Rb3AuO(100)/GaAs(111)B junction, coincidence cell 2 by ML-r²SCAN+rVV10 with HSE06 band edges -> VBO (film relative to the substrate) -0.50 eV
GeAsSe(001)/WSe2(0001) junction by ML-r²SCAN+rVV10 with HSE06 band edges -> VBO (film relative to the substrate) -0.96 eV
BaMg2Sb2(0001)/tetragonal BaTiO3(100) junction by ML-r²SCAN+rVV10 with HSE06 band edges -> VBO (film relative to the substrate) 3.30 eV
Fm-3m NaCl(100) on F-43m BeTe(110) by ML-r²SCAN+rVV10 with HSE06 band edges -> VBO (film relative to the substrate) -3.45 eV
RbH(100)/CsCuO(110) junction by ML-r²SCAN+rVV10 with HSE06 band edges -> VBO (film relative to the substrate) -0.97 eV
CuCl(110)/GaAs(111)B junction by ML-r²SCAN+rVV10 with HSE06 band edges -> VBO (film relative to the substrate) -0.65 eV
NaBr(110)/Si(100) junction by ML-r²SCAN+rVV10 with HSE06 band edges -> VBO (film relative to the substrate) -3.31 eV
Cu3AsS4(010)/PbSe(100) junction by ML-r²SCAN+rVV10 with HSE06 band edges -> VBO (film relative to the substrate) -0.60 eV
hexagonal CdSe(11-20)/ZnAs(100) junction by ML-r²SCAN+rVV10 with HSE06 band edges -> VBO (film relative to the substrate) -1.09 eV
P4/nmm LaOF(100) on Pmc21 InGaN2(100) [wurtzite (11-20)], fit 2 by ML-r²SCAN+rVV10 with HSE06 band edges -> VBO (film relative to the substrate) -2.01 eV
I4/mmm Ba3In2O6(001) on F-43m GaAs(100), fit 2 by ML-r²SCAN+rVV10 with HSE06 band edges -> VBO (film relative to the substrate) -2.17 eV
R-3c Fe2O3(01-12) on I-43d Bi4Si3O12(110) by ML-r²SCAN+rVV10 with HSE06 band edges -> VBO (film relative to the substrate) 0.48 eV
MgF2(110)/CrCl3(0001) junction by ML-r²SCAN+rVV10 with HSE06 band edges -> VBO (film relative to the substrate) -3.20 eV
KDyS2(10-14)/V2Se9(110) junction by ML-r²SCAN+rVV10 with HSE06 band edges (remark: 4f levels left out) -> VBO (film relative to the substrate) -0.46 eV
B2O3(10-11)/AlGaAs2(100) [zincblende (110)] junction by ML-r²SCAN+rVV10 with HSE06 band edges -> VBO (film relative to the substrate) -4.68 eV
LaScO3(111)/Te(10-10) junction by ML-r²SCAN+rVV10 with HSE06 band edges -> VBO (film relative to the substrate) -2.32 eV